According to ML-r2SCAN meta-GGA, tetragonal Ba3Ra3CrMoO12 (I4_1/acd) has a ΔHf of -2.72 eV atom⁻¹.
According to ML-r2SCAN meta-GGA, triclinic BaIn2Cu2Pt2Au6 (P1) has a ΔHf of -0.33 eV atom⁻¹.
According to ML-DFT (PBEsol), tetragonal Hf4ScFe3CS3 (I-4m2) has a ΔHf of -1.01 eV atom⁻¹.
At the ML-r2SCAN+rVV10 level, CuTcO4 (P63mc) shows a ΔHf of -1.30 eV atom⁻¹.